Properties predicted by machine learning (not calculations)

Within ML-r²SCAN, one yttrium and one lanthanum atom with their lattice sites swapped in ScY6La12 (R-3) (charge: 0) is found to have an energy required to interchange two atoms on nearby lattice sites of -0.13 eV.
melt-quenched amorphous Hf–Al–O–N (32.8 at.% Hf, 2.5 at.% Al, 55.7 at.% O and 9.1 at.% N) was studied in ML-r2SCAN+rVV10 (remark: a learned potential made the glass), where its ρ equals 9.39 g cm⁻³.
Within ML-r2SCAN with HSE06 band edges, an Y3Au2 contact on Si(001), with As segregation (remark: this method failed a lab check) is found to have a barrier height Φ_Bn of 0.16 eV.
Within ML-r2SCAN+rVV10, the CdAlGe2Se6 homobilayer (remark: this method failed a lab check) is found to have a work of separation W_sep of 0.262 J/m².
Within ML-PBEsol, Zr16KPbC8Te6 (Amm2) is found to have a bulk modulus B_0 of 114 GPa.
Within an ML model of a dielectric-dependent hybrid+SOC, the SrHfxTi1−xO3 (x = 0.5)–CaSnO3 heterointerface on SrTiO3(001) (remark: this method failed a lab check) is found to have a conduction band step from SrHf0.5Ti0.5O3 to CaSnO3 of -0.23 eV.
Within ML-r²SCAN, a-CoFeB (atomic ratio Co:Fe:B = 64:23:13) (remark: a learned potential made the glass) is found to have a per-atom formation energy of 0.04 eV atom⁻¹.
Within ML-r2SCAN, quasi-harmonic to first order, Na5As3 (Pnma) is found to have a r²SCAN orientation-averaged coefficient of linear thermal expansion at 300 K of 30.2 10⁻⁶/K.
Sc3Hf5Ca2N10 (R-3m) was studied in ML-r²SCAN, where its predicted band gap equals 0.00 eV.
the BiOBr monolayer/Cd(10-10) interface was studied in ML-r2SCAN+rVV10 with HSE06 band edges (remark: this method failed a lab check), where its barrier height Φ_Bn equals -0.39 eV.
Within ML-r2SCAN+rVV10, melt-quenched amorphous Al–Si–Hf–O–N (23.9 at.% Al, 10.6 at.% Si, 4.7 at.% Hf, 49.9 at.% O and 11 at.% N) (remark: a learned potential made the glass) is found to have a per-atom formation energy of -2.82 eV atom⁻¹.
Within ML-r²SCAN, Sc2Ga2Au (Fdd2) is found to have a predicted band gap of 0.00 eV.